Machine-learning estimates, not calculations

1. trigonal La$_{2}$O$_{2}$S (01$\bar{1}$1)/rhombohedral NaYS$_{2}$ (10$\bar{1}$4) interface: ML-r2SCAN+rVV10 interface separation energy 1.18 J/m^2
2. tetragonal Sn (101)/hexagonal ZnS (0001)A interface: ML-r2SCAN+rVV10 (remark: this method failed a lab check: work of separation) interface separation energy 0.94 J/m^2